Output of a DFT surrogate for possibly hypothetical materials (not calculations):

## BaLaMnN4 (P21/m)
ML-DFT-r2SCAN results
remark: without LO-TO splitting
highest zone-center phonon frequency: 925 cm⁻¹

## InTeF5 (P21/c, #14)
ML-DFT-r2SCAN results
remark: without LO-TO splitting
highest zone-center phonon frequency: 563 cm⁻¹

## Na2CuAsSe2S2 (C2, #5)
ML-DFT-r2SCAN results
remark: without LO-TO splitting
highest zone-center phonon frequency: 369 cm⁻¹

## ScU3Mn4Se12 (P-1, #2)
ML-DFT-r2SCAN results
remark: without LO-TO splitting
highest zone-center phonon frequency: 229 cm⁻¹